Estimates for ideal, clean interfaces

[surrogate r²SCAN+rVV10] chromium (110)/titanium monosilicide (110) interface: work of separation = 3.29 J/m^2